Estimates from a network trained on simulations for real and hypothetical materials:

At the ML-r²SCAN+rVV10 level, the (001) surface of Bi3Mn2SbTeS7 [P21/m] shows an ionization potential of 5.21 eV.

According to ML-r2SCAN meta-GGA, the (121) surface of Cu2Hg2O5 [P42/m] has a surface formation energy of 0.73 J/m2.

At the ML-r²SCAN+rVV10 level, trigonal La$_{2}$O$_{3}$(0001) covered by tetragonal Sr$_{2}$TiO$_{4}$(001) (remark: this method failed a lab check) shows an interface separation energy of 0.94 J/m2.

At the ML-r²SCAN+rVV10 level, the (001) surface of Nd2PdSb4 [P-4m2] shows a surface formation energy of 0.96 J/m2.

At the ML-r2SCAN meta-GGA level, Sc$_{2}$Ni$_{4}$AlGe$_{3}$ [C2] shows a shear modulus G of 54 GPa.

According to ML-r2SCAN meta-GGA, NiInS$_{2}$ [P4/mmm] has a shear modulus G of 36.9 GPa.

At the ML-r2SCAN meta-GGA level, a neutral O monovacancy in Nd$_{3}$CoAlO$_{7}$ [P6$_{3}$] (oxygen chemical potential at its upper limit) shows a ΔE$_{f}$ of 5.66 eV.

According to ML-r2SCAN meta-GGA, ordered Ba$_{0.25}$Sr$_{0.75}$CaNdBO$_{5}$ [I4$_{1}$/a] has a shear modulus G of 64 GPa.

According to ML-r2SCAN meta-GGA, MnFe$_{2}$SnC [C2/m] has a plasma frequency of 2.18 eV.

At the ML-r²SCAN with HSE06's shift level, aluminum lutetium oxide glass (Lu/(Al+Lu) = 0.31) (remark: a learned potential made the glass; this method failed a lab check) shows an estimated optical band gap E$_{g}$ from the Tauc plot of 5.57 eV.

At the ML-r2SCAN meta-GGA level, GaPO4 [C2221] shows a m$_{h}$* of 5.2 m₀.

According to ML-r²SCAN+rVV10 with HSE06 band edges, Fm-3m CrN(100) on P63/mmc SrCuAs(10-10) has a VBO (CrN − SrCuAs) of -1.22 eV.

According to ML-r²SCAN+rVV10, the ZrSiSe/ZrNCl monolayer contact has an unrelaxed work of adhesion of 0.23 J/m2.

At the ML-r2SCAN meta-GGA level, the (100) facet of YbPdSn [Pnma] shows a surface formation energy of 1.14 J/m2.

At the ML model of a dielectric-dependent hybrid with spin–orbit coupling level, LaAl0.75Sc0.25O3/CaSnO3 on KTa0.25Nb0.75O3(001) (remark: this method failed a lab check) shows a CBO (CaSnO$_{3}$ − LaAl$_{0.75}$Sc$_{0.25}$O$_{3}$) of -1.89 eV.

At the ML-r2SCAN meta-GGA level, Y$_{4}$Zn$_{44}$NiIr$_{3}$ [I4mm] shows a shear modulus G of 51 GPa.

At the ML-r2SCAN meta-GGA level, indium metaphosphate [P$\bar{6}$c2] shows an estimated bandgap of 5.29 eV.

According to ML-r2SCAN meta-GGA, the (11$\bar{2}$2) facet of Ba$_{2}$Hf$_{7}$O$_{16}$ [P$\bar{3}$1m] has a surface formation energy of 0.98 J/m2.

According to ML-r²SCAN with hybrid band edges, a GaN channel with an amorphous B$_{0.6}$P$_{0.4}$O$_{1.9}$ dielectric (remark: a learned potential made the glass; this method failed a lab check) has a CBO (B$_{0.6}$P$_{0.4}$O$_{1.9}$ relative to GaN) of 4.82 eV.

At the ML-HSE06 with spin–orbit coupling level, In0.625Ga0.375As0.6875P0.3125/In0.875Ga0.125As0.875P0.125 on In0.625Ga0.375As0.5625Sb0.4375(001) (remark: this method failed a lab check) shows a CBO (In$_{0.875}$Ga$_{0.125}$As$_{0.875}$P$_{0.125}$ − In$_{0.625}$Ga$_{0.375}$As$_{0.6875}$P$_{0.3125}$) of -0.12 eV.

At the ML-r²SCAN+rVV10 with HSE06 band edges level, the Y$_{2}$SiO$_{5}$($\bar{1}$11) (X2 oxyorthosilicate structure)–Au(001) interface shows an electron injection barrier of 3.73 eV.

According to ML-HSE06 hybrid DFT, LaSeI [Pmmn] has an estimated bandgap of 3.45 eV.

At the ML-HSE06 with spin–orbit coupling level, the junction between Ga$_{0.25}$Al$_{0.75}$Sb and Ga$_{0.875}$Al$_{0.125}$Sb grown on GaSb(110) (remark: this method failed a lab check) shows a CBO (Al$_{0.125}$Ga$_{0.875}$Sb − Al$_{0.75}$Ga$_{0.25}$Sb) of -0.35 eV.

According to ML-r²SCAN+rVV10, the MoO$_{2}$($\bar{1}$01) (tugarinovite structure)–Mg(0001) interface (remark: this method failed a lab check) has a work of interfacial separation per unit area of 1.91 J/m2.